Values estimated by a neural network for known or invented materials (not calculations)

C8H16N2NiS2 (C2/c) by ML-r²SCAN+rVV10 -> hole mass 14.8 m_e
LaCoC₂ (P4₁, no. 76) by ML-r2SCAN -> bulk modulus 156 GPa
LaScO₂Se (P2₁/m, no. 11), point defect V_O by ML-DD-RSH-CAM (remark: further charges may be stable) -> transition level above valence band (+1/0) 2.82 eV
fcc Pb(111) contact to GdInP₂(100) (P-4m2) [zincblende (110)] by ML-r²SCAN+rVV10 with HSE06 band edges (remark: this method failed a lab check; 4f levels left out) -> electron barrier 0.60 eV
ScAlO₃ (Pnma, no. 62), point defect Hf_Sc by ML-r²SCAN with HSE06 band edges (remark: further charges may be stable) -> transition level above valence band (+1/0) 5.97 eV
GaAs/ZnS₀.₆₈₇₅Se₀.₀₆₂₅Te₀.₂₅ interface (substrate: GaAs(001)) by ML-HSE06 with spin–orbit coupling (remark: this method failed a lab check) -> hole barrier from the first layer into the second 0.66 eV
ZnC₆N₂H₄SCl (Ima2, no. 46) by ML-r²SCAN and r²SCAN+rVV10 -> electronic permittivity 3.34
La₄Lu₃Al₂Ga₉O₂₇ (I-4m2, no. 119) by ML-r2SCAN -> predicted band gap 3.93 eV
Zn3O(SO4)2 (P21/m), C on O's site by ML-r²SCAN with HSE06 band edges (remark: further charges may be stable) -> transition level above valence band (0/-1) 3.80 eV
tetragonal PbTiO₃(100)/cubic AlP(110), fit 2 by ML-r²SCAN+rVV10 (remark: this method failed a lab check) -> work of separation 1.16 J/m²
a-Zn₀.₈Sn₀.₂O₁.₂/GaN interface by ML-r²SCAN with hybrid band edges (remark: a learned potential made the glass; this method failed a lab check) -> electron barrier -1.05 eV
Ta₁₁FeB₈ (P2/m, no. 10) by ML-r2SCAN -> predicted band gap 0.00 eV